Estimates, from a fitted model

Table. ML-estimated lattice constant [Angstrom].
SrRu2In2 (I4/mmm) | 4.889
CaTiGe (No. 129) | 4.062
O6RbVW (Fd-3m) | 10.47
NbSi3 (No. 166) | 4.371
Ni0.3Pd0.7 (No. 194) | 3.183
CdRu4Ge12 (No. 204) | 7.45
VCo (No. 221) | 3.089
Sr0.78Y0.22 (No. 166) | 7.57
Sr2Cd2Ni(SeO)2 (No. 139) | 4.102
PrDyH6 (R-3m) | 5.149
Rb3Fe(OH)6 (R-3c) | 8.78
As2OsSe (No. 204) | 7.93
NaZnBe3F9 (No. 188) | 7.52
V0.78Ta1.22SeC (No. 194) | 3.182
Ni0.9S0.1FeSb (No. 216) | 6.75
CaMn4Al7.68Ga0.32 (I4/mmm) | 9.25